Machine-learning estimates, not calculations

formula & method & remark & result \\
\hline
P4/nmm TmOI(001) on F-43m CdSe(100) & ML-r2SCAN+rVV10 & - & work of interfacial separation 0.23 J m⁻² \\
trigonal Ba5Nb4O15(0001)/trigonal MgBe2N2(0001) stack & ML-r2SCAN+rVV10 & - & work of interfacial separation 0.92 J m⁻² \\
Ca(001)/Al2SiO5(001) interface & ML-r2SCAN+rVV10 & this method failed a lab check: a work of adhesion's change between two substrates & work of separation (WoS) 1.76 J m⁻² \\
rhombohedral LaCuO2(01-12)/hexagonal ZnS(10-10) stack & ML-r2SCAN+rVV10 & - & work of interfacial separation 0.81 J m⁻² \\